Estimates for ideal, clean interfaces

P42/mnm TaO2(110) on P4/nmm PaAs2(001)
functional: estimated r2SCAN+rVV10
work of separation: 1.17 J m-2

Pnma Pt2Ge3(100) on I4/mmm TaNi2(001)
functional: estimated r2SCAN+rVV10
work of separation: 3.7 J m-2

Pm-3m ScAl3(100)/Pm-3m ZrRh3(111) junction
functional: estimated r2SCAN+rVV10
work of separation: 4.41 J m-2

R32 Ni3Se2(10-11)/P2_1/c Co2Al9(001) junction
functional: estimated r2SCAN+rVV10
work of separation: 1.99 J m-2

Fm-3m KH(100) on Fm-3m LiF(100)
functional: estimated r2SCAN+rVV10
work of separation: 0.22 J m-2

P6/mmm TaB2(10-12)/F-43m ScAuSn(100) junction
functional: estimated r2SCAN+rVV10
remark: this method failed a lab check: work of separation
work of separation: 3.18 J m-2

P63/mmc Ti2InN(0001) on Cmcm Pd3S(111)
functional: estimated r2SCAN+rVV10
work of separation: 4.73 J m-2

P6_322 Ni3N(10-11)/Cmcm ScSi(111) junction
functional: estimated r2SCAN+rVV10
work of separation: 3.59 J m-2

Pm-3m ZrRh3(111)/Fm-3m Al(110) junction
functional: estimated r2SCAN+rVV10
work of separation: 3.89 J m-2

I-42d CuGaSe2(110)/Amm2 BaTiO3(010) junction
functional: estimated r2SCAN+rVV10
work of separation: 1.06 J m-2

Fm-3m Ir(111)/P6_3/mmc SrCuAs(0001) junction
functional: estimated r2SCAN+rVV10
remark: this method failed a lab check: work of separation
work of separation: 1.64 J m-2

P6/mmm TiB2(0001) on P-3m1 MgBr2(0001)
functional: estimated r2SCAN+rVV10
remark: this method failed a lab check: work of separation
work of separation: 0.32 J m-2